Surrogate-model predictions

Calculations on TiGa3(112) (I4/mmm) on ZrO2(110) (Fm-3m) with estimated r2SCAN+rVV10 (remark: this method failed a lab check: work of separation) yield a work of separation W_sep of 1.56 J/m^2.
Calculations on Mg(10-11) (P63/mmc) on CdAs2(110) (I4122) with estimated r2SCAN+rVV10 (remark: this method failed a lab check: work of separation) yield a work of separation W_sep of 1.08 J/m^2.
Calculations on a Ce(001)/rock salt-structured TiN(110) stack with estimated r2SCAN+rVV10 (remark: this method has passed no lab check, and failed one on pairs that react) yield a work of separation W_sep of 3.43 J/m^2.
Calculations on Pbcn W2C(101) on I4/mmm VNi3(001) with estimated r2SCAN+rVV10 yield a work of separation W_sep of 5.3 J/m^2.
Calculations on Pt(100) (Fm-3m) on NbC(100) (Fm-3m) with estimated r2SCAN+rVV10 yield a work of separation W_sep of 3.52 J/m^2.
Calculations on Pt3Ge2(001) (Pnma) on CuSbS2(001) (Pnma) with estimated r2SCAN+rVV10 (remark: this method failed a lab check: work of separation) yield a work of separation W_sep of 0.84 J/m^2.
Calculations on Li3PO4(100) (Pnma) on AlNbO4(20-1) (C2/m) with estimated r2SCAN+rVV10 yield a work of separation W_sep of 0.48 J/m^2.
With estimated r2SCAN+rVV10, we obtain for YSi2(001) (I41/amd) on YSi(111) (Cmcm) a work of separation W_sep of 2.03 J/m^2.